Predictions of a model fitted to DFT:

| Crystal | Space group | Method | Lowest plasmon energy ħω_pl [eV] |
|---|---|---|---|
| tetragonal DyBe$_{12}$ | I4/mmm | ML-r2SCAN | 18 |
| tetragonal Ni$_2$SnPtGe$_2$ | P4mm | ML-r2SCAN | 17 |
| hexagonal CaAuSn | P6$_3$/mmc | ML-r2SCAN | 11 |
| tetragonal YNi$_2$Ag | P4/mmm | ML-r2SCAN | 12 |
| tetragonal LaHfZr$_2$Sc$_4$P$_8$ | P$\bar{4}$ | ML-r2SCAN | 17 |
| Hf9CoPd7Au | Pnnm | ML-r2SCAN | 13 |
| monoclinic Sc$_6$GeP$_2$S$_3$ | C2/m | ML-r2SCAN | 19 |
| La2RhY2 | C2/m | ML-r2SCAN | 11 |
| orthorhombic Sr$_2$La$_{10}$Ni$_4$W$_2$N$_{15}$ | Pmm2 | ML-r2SCAN | 11 |
| Hf2Ni2Pd | I4/mmm | ML-r2SCAN | 13 |
| Mg3NiPd2 | P-3m1 | ML-r2SCAN | 13 |
| hexagonal Mg$_3$Bi$_{20}$Pd$_{16}$Au | P6$_3$/mmc | ML-r2SCAN | 13 |